Compound & Space group & Case & Functional & Remark & Result \\
\hline
strontium zinc sulfide (SrZn15S16) & P21 & substitutional F on the S site & ML-r2SCAN with HSE06 band edges & further charges may be stable & (0/+) defect level above the top of the valence band 2.82 eV \\
sodium zinc niobium oxide (NaZn3NbO6) & R-3c & - & ML-DD-r2SCANH with spin-orbit coupling & - & estimated bandgap energy 5.03 eV \\
glassy Si–Te (55 at.% Si and 45 at.% Te) & - & - & ML-r2SCAN+rVV10 & a learned potential made the glass & material density 3.96 g/cm^3 \\
SrCaSc2 & P4mm & - & ML-r2SCAN meta-GGA & - & G-modulus 14.5 GPa \\
palladium gallium oxide (PdGa2O5) & P2/m & - & ML-r2SCAN meta-GGA & - & electron effective mass m* 1.29 mₑ \\
intermetallic Ta4Ru & I4/m & (100)-oriented surface & ML-r2SCAN meta-GGA & - & work function φ 3.81 eV \\
intermetallic SrNi2In3 & Cmcm & - & ML-r2SCAN meta-GGA & - & ωp 3.28 eV \\
intermetallic Ho5Rh3 & P63/mcm & - & ML-r2SCAN meta-GGA & - & ωp 2.38 eV \\
amorphous Cr50Sr45P5 oxide & - & - & ML-r2SCAN meta-GGA & a learned potential made the glass & static dielectric constant 11.5 \\
strontium magnesium copper silicide (Sr2Mg4Cu2Si) & Pm & (203)-oriented surface & ML-r2SCAN meta-GGA & - & work function φ 3.18 eV \\
Mg8ZnSn4Pd16Pt3 & Pnma & (111)-oriented surface & ML-r2SCAN meta-GGA & - & surface energy 1.39 J/m² \\
potassium cerium scandium selenide (K2CeScSe4) & P2/m & (001)-oriented surface & ML-r2SCAN+rVV10 & - & valence band maximum below the vacuum level 1.25 eV \\